Surrogate-model predictions

surrogate r2SCAN+rVV10 gives the Im-3m W(110)/Cmcm ZrSi2(001) interface an interface separation energy of 4.24 J/m2.